# Neural-network predictions for known or invented materials (not simulated directly)

Task: estimate the ML-r²SCAN, from the Fermi surface result for B1 Ge2 N1 (space group Cmcm, orthorhombic).
Answer: mean plasma frequency 3.0 eV

Q: What does ML-r2SCAN meta-GGA give for a-HfO2 with a crystalline ReTa metal gate, interfacial oxygen 4.5 nm⁻² (remark: a learned potential made the glass)?
A: The unrelaxed work of separation is 3.2 J/m².